Estimates, from a fitted model

Under ambient conditions, FeKBr4 has an ML-estimated melting point T_m of 640 K.